Estimates, from a fitted model

Columns: ML-estimated enthalpy of formation [eV atom⁻¹]; ML-estimated Debye temperature [kelvins]
CaCl3 | -2.14, 204
VCl5 | -1.08, 169
Ni3Bi | -0.02, 250
NaB | 0.03, 445
Cr2GeH4O10 | -1.42, 365
LiS | -1.14, 401
TiSn5GeTe8 | -0.36, 182
Sr3Sb14 | -0.42, 171
Fe2Ge2O7 | -1.80, 502
Ba0.15C2.85N8 | 0.48, 267
BaGa2Te4 | -0.92, 167
NbCoP | -0.89, 496
Ca2H2CO5 | -2.30, 434
K4TeO5 | -1.74, 339
Dy3Mg6As7 | -1.07, 320
NaH0.8F0.2 | -0.80, 468
Rb2PbBr6 | -1.31, 117
IrI4 [Fdd2] | -0.15, 114
AlSeCl | -1.43, 191
Ba6Gd3Sb7Pb2O30 | -2.49, 375
FeSb | -0.08, 315
SmAg3F6 | -2.34, 189
Sn3Co2 | -0.10, 307
Al8C6Co6Si3 | -0.33, 613